Machine-learning estimates, not calculations

{"formula": "α-Al2O3", "sg": "R-3c", "case": "Be on Al's site next to C on Al's site", "xc": "ML-predicted HSE", "binding energy Eb for neutral pair from neutral constituents (positive means attraction) [eV]": 4.59}
{"formula": "2H-S2W", "sg": "P63/mmc, No. 194", "case": "La_W–La_W", "xc": "ML-HSE", "binding energy Eb for neutral pair from neutral constituents (positive means attraction) [eV]": 1.34}
{"formula": "4H-SiC", "sg": "P63mc", "case": "Ag on Si's site next to As on Si's site", "xc": "ML-HSE", "binding energy Eb for (Ag_Si–As_Si)^× from Ag_Si′ + As_Si^• (positive means attraction) [eV]": 0.57}
{"formula": "Si", "case": "O_Si–Cr_i", "xc": "ML-HSE", "binding energy Eb for (O_Si–Cr_i)^× from O_Si′ + Cr_i^• (positive means attraction) [eV]": 2.12}
{"formula": "2H-MoS2", "sg": "P63/mmc", "case": "As on Mo's site next to Se on S's site", "xc": "ML-predicted HSE", "binding energy Eb for EF at midgap (positive means attraction) [eV]": 0.06}
{"formula": "rutile O2Sn", "case": "La_Sn–V_O", "xc": "ML-HSE", "binding energy Eb for (La_Sn–V_O)^• from La_Sn′ + V_O^•• (positive means attraction) [eV]": 1.5}
{"formula": "hexagonal GeO2", "case": "S_O–V_Ge", "xc": "surrogate HSE", "binding energy Eb for (S_O–V_Ge)^× from S_O^× + V_Ge^× (positive means attraction) [eV]": 4.75}
{"formula": "zircon (O4SiZr)", "case": "P_O–Zn_Si", "xc": "ML-HSE", "binding energy Eb for (P_O–Zn_Si)^••• from P_O^••••• + Zn_Si′′ (positive means attraction) [eV]": 4.68}
{"formula": "rhombohedral LaAlO3", "sg": "R-3c", "case": "Mg on Al's site next to interstitial C", "xc": "estimated HSE", "binding energy Eb for (Mg_Al–C_i)^× from Mg_Al′ + C_i^• (positive means attraction) [eV]": 0.49}
{"formula": "HfO4Zr", "sg": "Pc, No. 7", "case": "K_Hf–Si_O, chemically ordered alloy", "xc": "estimated HSE", "binding energy Eb for (K_Hf–Si_O)′′′ from K_Hf′′′ + Si_O^× (positive means attraction) [eV]": 0.91}
{"formula": "zincblende SZn", "sg": "F-43m, No. 216", "case": "Mg_Zn–Nb_Zn", "xc": "ML-estimated HSE", "binding energy Eb for (Mg_Zn–Nb_Zn)′ from Mg_Zn^× + Nb_Zn′ (positive means attraction) [eV]": 0.06}
{"formula": "GaN", "case": "B_Ga–W_Ga", "xc": "estimated HSE", "binding energy Eb for neutral pair from neutral constituents (positive means attraction) [eV]": 0.27}
{"formula": "zinc-blende GaSb", "sg": "F-43m", "case": "Al on Ga's site next to Ga on Sb's site", "xc": "estimated HSE", "binding energy Eb for neutral pair from neutral constituents (positive means attraction) [eV]": 0.23}
{"formula": "cubic diamond (C)", "case": "As_C–K_i", "xc": "ML-predicted HSE", "binding energy Eb for (As_C–K_i)^• from As_C^× + K_i^• (positive means attraction) [eV]": 0.22}
{"formula": "α-quartz O2Si", "case": "Sc_Si–K_i", "xc": "ML-HSE", "binding energy Eb for neutral pair from neutral constituents (positive means attraction) [eV]": 7.42}
{"formula": "beta-Ga2O3", "sg": "C2/m, No. 12", "case": "Ca_Ga–Si_Ga", "xc": "ML-HSE", "binding energy Eb for (Ca_Ga–Si_Ga)^× from Ca_Ga′ + Si_Ga^• (positive means attraction) [eV]": 0.56}